Sr3WO6 (space group P2_1/c, No. 14) / ML-r2SCAN / effective mass of holes 6.1 m_e
Cd3SnBr8 (space group R-3m, No. 166) / ML-r2SCAN+rVV10 / effective mass of holes 1.76 m_e
SrCdSn4F12 (space group P31m) / ML-r2SCAN / effective mass of holes 4.4 m_e
La4Si3O12 (space group I-43d, No. 220) / ML-r2SCAN+rVV10, averaged at 300 K / mean hole effective mass m_h* 4.5 m_e
MgSeSnS4 (space group Imma, No. 74) / ML-r2SCAN / effective mass of holes 1.04 m_e
Rb10Po2AuICl6 (space group R3m, No. 160) / ML-r2SCAN+rVV10 / effective mass of holes 3.01 m_e
CaLaAgSe3 (space group P2_1/m, No. 11) / ML-r2SCAN+rVV10 / effective mass of holes 0.94 m_e
Na2ScMn3O8 (space group P-1, No. 2) / ML-r2SCAN / effective mass of holes 4.0 m_e